{"compound": "double-layer CrBrS", "method": "ML-r2SCAN+rVV10", "remark": "this method failed a lab check", "energy per unit area required to separate the layers [J/m^2]": 0.245}
{"compound": "double-layer Zr2AsS2", "method": "ML-r2SCAN+rVV10", "remark": "this method failed a lab check", "energy per unit area required to separate the layers [J/m^2]": 0.330}
{"compound": "double-layer PdC4N2H8O4", "method": "ML-r2SCAN+rVV10", "remark": "this method failed a lab check", "energy per unit area required to separate the layers [J/m^2]": 0.399}
{"compound": "double-layer CrBr3", "method": "ML-r2SCAN+rVV10", "remark": "this method failed a lab check", "energy per unit area required to separate the layers [J/m^2]": 0.202}
{"compound": "double-layer MgMoTeO6", "method": "ML-r2SCAN+rVV10", "remark": "this method failed a lab check", "energy per unit area required to separate the layers [J/m^2]": 0.513}
{"compound": "double-layer NaTi2H3O3", "method": "ML-r2SCAN+rVV10", "remark": "this method failed a lab check", "energy per unit area required to separate the layers [J/m^2]": 0.469}
{"compound": "double-layer VCTe3", "method": "ML-r2SCAN+rVV10", "remark": "this method failed a lab check", "energy per unit area required to separate the layers [J/m^2]": 0.323}
{"compound": "double-layer TaOsSe4", "method": "ML-r2SCAN+rVV10", "remark": "this method failed a lab check", "energy per unit area required to separate the layers [J/m^2]": 0.356}
{"compound": "bilayer HfTeS", "method": "ML-r2SCAN+rVV10", "remark": "this method failed a lab check", "energy per unit area required to separate the layers [J/m^2]": 0.278}
{"compound": "double-layer TaS4Cl", "method": "ML-r2SCAN+rVV10", "remark": "this method failed a lab check", "energy per unit area required to separate the layers [J/m^2]": 0.259}
{"compound": "bilayer AgNH3Br", "method": "ML-r2SCAN+rVV10", "remark": "this method failed a lab check", "energy per unit area required to separate the layers [J/m^2]": 0.325}
{"compound": "double-layer Na2Pt(OH)6", "method": "ML-r2SCAN+rVV10", "remark": "this method failed a lab check", "energy per unit area required to separate the layers [J/m^2]": 0.620}